Surrogate-model predictions

Task: estimate the ML-predicted r²SCAN+rVV10 result for gadolinium vanadate (100)/AgCd$_2$GaS$_4$(100).
Answer: interface separation energy 0.67 J/m2

Q: What does ML-predicted r²SCAN+rVV10 give for Im-3m Nb(110) on I41/amd LuPO4(110) (remark: this method failed a lab check: work of separation)?
A: The interface separation energy is 1.33 J/m2.

Task: estimate the ML-predicted r²SCAN+rVV10 result for praseodymium nitride (100)/tin dioxide (100).
Answer: interface separation energy 1.19 J/m2

Q: What does ML-predicted r²SCAN+rVV10 give for lanthanum ferrite (100)/aluminum arsenide (100)?
A: The interface separation energy is 1.18 J/m2.

Task: estimate the ML-predicted r²SCAN+rVV10 result for palladium(100)/IrGe(011).
Answer: interface separation energy 3.23 J/m2

Task: estimate the ML-predicted r²SCAN+rVV10 result for tantalum diarsenide (10$\bar{1}$)/vanadium monoboride (010).
Answer: interface separation energy 3.14 J/m2

Task: estimate the ML-predicted r²SCAN+rVV10 result for Y$_4$C$_5$(110)/zirconium(0001).
Answer: interface separation energy 2.94 J/m2

Task: estimate the ML-predicted r²SCAN+rVV10 result for P63/mmc Ti3Al(0001) on R-3m Bi4Se3(0001).
Answer: interface separation energy 2.55 J/m2

Task: estimate the ML-predicted r²SCAN+rVV10 result for Fm-3m ZrB12(110) on R-3m RbErO2(10-14) (remark: this method failed a lab check: work of separation).
Answer: interface separation energy 1.63 J/m2

Task: estimate the ML-predicted r²SCAN+rVV10 result for ThRh$_3$(100)/Ba$_2$OTe(001) (remark: this method failed a lab check: work of separation).
Answer: interface separation energy 1.44 J/m2

Q: What does ML-predicted r²SCAN+rVV10 give for strontium(10$\bar{1}$1)/magnesium(10$\bar{1}$0)?
A: The interface separation energy is 1.09 J/m2.

Task: estimate the ML-predicted r²SCAN+rVV10 result for P6222 NbSi2(0001) on I4/mcm Mo5Si3(110).
Answer: interface separation energy 4.3 J/m2

Q: What does ML-predicted r²SCAN+rVV10 give for the scandium(0001)–C-terminated ditungsten carbide (110) (ζ-Fe2N type) interface (remark: this method has passed no lab check, and failed one on pairs that react)?
A: The work of interfacial separation per unit area is 4.23 J/m2.

Task: estimate the ML-predicted r²SCAN+rVV10 result for Mo$_3$B$_2$(110)/HfW$_2$(110).
Answer: interface separation energy 6.18 J/m2

Q: What does ML-predicted r²SCAN+rVV10 give for Fm-3m Cu(100) on C2/m In2Ge2O7(110) (remark: this method failed a lab check: work of separation)?
A: The interface separation energy is 1.51 J/m2.

Task: estimate the ML-predicted r²SCAN+rVV10 result for molybdenum disilicide (001)/Hf$_3$Al$_3$C$_5$(0001).
Answer: interface separation energy 2.94 J/m2